About these data: all values are estimated by a machine-learned model of the named method and are neither calculated nor measured. Some random noise has been added.

For an interstitial B atom sitting between the PtGe₂ film and the Si(001) surface (remark: an idealized interface), the segregation energy (minimum dopant energy over interface sites minus its energy within the semiconductor) at the surrogate r²SCAN level of theory is -3.0 eV.
With surrogate r²SCAN, the relaxed separation work (lower of the values for leaving the impurity on the film or on the substrate) for the Sb(0001)-on-monazite-structured LaPO₄(010) interface carrying 3.1 H atoms per square nanometre (remark: not checked against measurements) is about 0.1 J/m2.
Entry for the ReSi/Si(111) interface with the Mg_Si substitutional defect (remark: an idealized interface): surrogate r²SCAN best-site segregation energy = -3.57 eV.
For an interface holding a sheet density of 4.4e14 C atoms per cm² between TiAl(101) and olivine-structured BeAl₂O₄(101) (remark: not checked against measurements), we find the surrogate r²SCAN relaxed interfacial work of separation to be 1.75 J/m2.
The surrogate HSE prediction for the pair binding energy for neutral pair from neutral constituents (energy cost of separating the pair) of a Pt-for-Si substitution next to a Te-for-C substitution in 3C-carborundum is 3.22 eV.
We report the surrogate r²SCAN segregation energy per dopant atom for one N atom in an interstitial position at the buried interface of YGe (CrB type)-covered Ge(001) (remark: an idealized interface) as -2.7 eV.
The entry for Zn on the Si sublattice at an interface site in the Cu/Si(110) stack (remark: an idealized interface) records the surrogate r²SCAN interfacial segregation energy (energy at the preferred interface site, taking the semiconductor interior as zero) as -1.2 eV.
Note on a film of Sn(100) on rock salt-structured TiN(001) with 4.5 C atoms per square nanometre at the interface (remark: this method has passed no lab check, and failed one on pairs that react): relaxed film-substrate work of separation with surrogate r2SCAN+rVV10 is 0.81 J/m2.
The surrogate HSE prediction for the binding energy (positive if they attract) (between neutral defects) of a pair made of selenium substituting for oxygen and nickel substituting for germanium in α-quartz GeO$_{2}$ is 2.2 eV.
Using surrogate r2SCAN+rVV10, we find that the work of separation (relaxed separated slabs minus the joined interface, per unit area, with the impurity on its preferred side) for Cu(111) on trigonal boria-structured B₂O₃(01-11) with 2.6e14 F atoms per square centimetre trapped beneath the film (remark: this method failed a lab check: a work of adhesion's change between two substrates) is about 0.4 J/m2.
The table lists the surrogate HSE binding energy E_b (neutral pair from neutral constituents, positive means attraction) for the Mn(Cu)-Cl(i) complex in Cu2O (Pn-3m, #224) as about 2.1 eV.
Method: surrogate HSE; property: pairing energy (neutral defects, > 0 is attractive); structure: Si on F's site next to interstitial Nb in CaF2 (Fm-3m); value: 3.8 eV.
In surrogate HSE, the binding energy (positive if they attract) (between neutral defects) associated with a nearest-neighbor P_Ge–Ta_Ge pair in zinc-blende SiGe (an ordered alloy) is 0.2 eV.
We consider In(101) in contact with VSi-terminated A15-structured V₃Si(001) across an interface containing N at a dose of 9.2e14 cm^-2 (remark: not checked against measurements), for which the surrogate r²SCAN impurity-modified work of separation is 0.9 J/m2.
For the work of separation for Cd(0001) bonded to lithium niobate-structured LiNbO₃(11-20) with S at a dose of 1.3e15 cm^-2 in between (remark: not checked against measurements), the surrogate r²SCAN value is 0.08 J/m2.
